Surrogate-model predictions

Task: estimate the estimated r2SCAN result for migration of the As interstitial in AlN (space group P63mc) (wurtzite, neutral charge state).
Answer: migration barrier 1.18 eV